Predictions of a model fitted to DFT for known or invented materials (not calculations):

interface between In(101) and CaSnO₃(001) | ML-r²SCAN+rVV10 (remark: this method failed a lab check) | interface separation energy: 1.00 J/m2
interface between Cu(111) and ScN(001) | ML-r²SCAN+rVV10 (remark: this method failed a lab check) | interface separation energy: 1.56 J/m2
interface between Mo(110) and SnO2-terminated BaSnO₃(001) | ML-r²SCAN+rVV10 (remark: this method failed a lab check) | interface separation energy: 2.76 J/m2
interface between Ni(111) and CeO₂(110) | ML-r²SCAN+rVV10 (remark: this method failed a lab check) | interface separation energy: 1.75 J/m2
Cu(111) on Mo2C(110) (ζ-Fe2N structure) | ML-r²SCAN+rVV10 (remark: this method failed a lab check) | interface separation energy: 3.41 J/m2
interface between Pt(001) and MgSiN₂(010) | ML-r²SCAN+rVV10 (remark: this method failed a lab check) | interface separation energy: 2.33 J/m2
Al(111) on K-ended KMgF3(001) (cubic perovskite structure) | ML-r²SCAN+rVV10 (remark: this method failed a lab check) | interface separation energy: 0.25 J/m2
interface between Pt(111) and TaSi₂(101̄1) | ML-r²SCAN+rVV10 (remark: this method failed a lab check) | interface separation energy: 4.56 J/m2